Machine-learning estimates, not calculations

| Formula | Space group | System | Theory | Remark | Result |
|---|---|---|---|---|---|
| GaN | P63mc | vacancy-mediated As_N (V_N partner) [-1], wurtzite | surrogate r2SCAN | - | migration barrier 4.35 eV |
| α-quartz SiO2 | - | complex of a Sb_Si substitution and substitutional Sn on the Si sublattice | ML-estimated HSE06 | - | binding energy (positive if they attract) (Fermi level at the valence band's top) -0.01 eV |
| monoclinic HfO2 | P21/c | nearest-neighbor pair of a Hf vacancy and a Te_O substitution | ML-estimated HSE06 | shallow levels aren't counted | E(0/-2) − E_VBM 2.63 eV |
| corundum (Al2O3) | - | W on Al's site next to interstitial Fe | ML-HSE06 | - | binding energy of the +5 complex -2.01 eV |
| bixbyite In2O3 | - | complex of rhenium substituting for indium and silicon in place of one indium atom | estimated HSE06 | shallow levels aren't counted | E_C − ε(+3/+2) 0.45 eV |
| zinc-blende ZnSe | - | +3 state of interstitial Sb | ML-predicted r2SCAN | - | energy barrier for diffusion (excluding formation) 1.16 eV |
| monoclinic ZrO2 | - | nearest-neighbor pair of a phosphorus atom occupying a zirconium site and chlorine in place of one oxygen atom | surrogate HSE06 | shallow levels aren't counted | transition level above valence band (+2/0) 4 eV |
| SiC | F-43m | Sn hopping via vacancies, 3C, on C's site, paired with a vacancy of C, charge -1 | ML-predicted r2SCAN | - | migration barrier 5.38 eV |